ML-r²SCAN+rVV10 with HSE06 band edges predicts that P42/mnm MgF2(100) with a Fm-3m Cu(100) overlayer (remark: this method failed a lab check) has an n-type barrier height of 2.53 eV.
ML-r²SCAN+rVV10 with HSE06 band edges predicts that F-43m ZnS(110) with an I41md TaAs(101) overlayer (remark: this method failed a lab check) has an n-type barrier height of 1.18 eV.
ML-r²SCAN+rVV10 with HSE06 band edges predicts that R-3 BiI3(01-12) with a Fm-3m TiN(100) overlayer (remark: this method failed a lab check) has an n-type barrier height of -0.01 eV.
ML-r²SCAN+rVV10 with HSE06 band edges predicts that P-3m1 SrMg2Sb2(0001) with a Fm-3m Cu(100) overlayer (remark: this method failed a lab check) has an n-type barrier height of 0.42 eV.